crystal & space group & theory & transverse sound speed [km/s] \\
\hline
InPt$_{2}$La$_{2}$ & C2/c, #15 & ML-DFT (r2SCAN) & 1.67 \\
ordered Mg$_{1.5}$Zn$_{7.5}$Sc$_{4}$Ti$_{2}$ & P$\bar{3}$1m, #162 & ML-DFT (r2SCAN) & 3.09 \\